Task: estimate the ML-r²SCAN result for titanium in copper at 400 K.
Answer: ΔG_seg (bulk → GB) -0.48 eV